Surrogate-model predictions

surrogate HSE06 predicts that K at a Ga site paired with substitutional Se on the As sublattice in zinc-blende GaAs (remark: shallow levels aren't counted) has a thermodynamic charge transition level (+1/0) from the valence band of 0.17 eV.
surrogate r2SCAN gives Mo on the Ta site paired with a Ta vacancy in rock-salt TaC a migration barrier of 4.86 eV.
ML-predicted HSE06 gives one Ca atom in place of a host Si atom with a single As atom replacing Si as its nearest neighbour in α-quartz SiO2 a binding energy (positive if they attract) (As_Si(-1) + Ca_Si(-2) → As_Si–Ca_Si(-3)) of -1.19 eV.
ML-predicted HSE06 predicts that the nearest-neighbour pair of one S atom in place of a host As atom and the Se-on-As substitution in zinc-blende AlAs (remark: shallow levels aren't counted) has a location of ε(+2/0) above the valence band edge of 1.89 eV.
surrogate r2SCAN gives interstitial Pt, q = 0 in Sc2O3 (Ia-3) (bixbyite) an energy barrier for diffusion (excluding formation) of 1.36 eV.
ML-estimated HSE06 gives a complex of one As atom in place of a host B atom and N substituting for As at nearest-neighbour separation in zinc-blende BAs a binding energy (positive if they attract) (Fermi level at mid-gap) of 1.48 eV.
ML-r2SCAN predicts that H migration by the vacancy mechanism in Nb (Im-3m) (bcc, on Nb's site, paired with a vacancy of Nb) has a migration barrier of 0.74 eV.
ML-estimated HSE06 predicts that a H atom at an interstitial site beside Ti on the Si site in sinoite (Si2N2O) has a neutral binding energy of 1.48 eV.